Formula & Symmetry & Method & Heat of formation [eV per atom] \\
\hline
tetragonal Ba$_{24}$MnV$_{7}$O$_{40}$ & I$\bar{4}$m2, tetragonal & ML-r²SCAN+U & -2.92 \\
orthorhombic CdZnSbAu & Pca2$_{1}$, orthorhombic & ML-r²SCAN & -0.10 \\
trigonal Ba$_{4}$Mg$_{3}$TiZnW$_{3}$ & P3, trigonal & ML-r²SCAN & 0.11 \\
cubic IrBe$_{4}$Mg & F$\bar{4}$3m, cubic & ML-r²SCAN & -0.39 \\
monoclinic C$_{2}$H$_{10}$GaN & P2$_{1}$/c, monoclinic & ML-r²SCAN+rVV10 & -0.15 \\
monoclinic La$_{6}$FeGe$_{2}$Te$_{14}$ & P2$_{1}$, monoclinic & ML-r²SCAN & -1.26 \\
monoclinic Sr$_{3}$Si$_{2}$O$_{7}$ & P2$_{1}$/c, monoclinic & ML-r²SCAN & -3.29 \\
monoclinic KGaGeS$_{4}$ & P2$_{1}$, monoclinic & ML-r²SCAN & -0.92 \\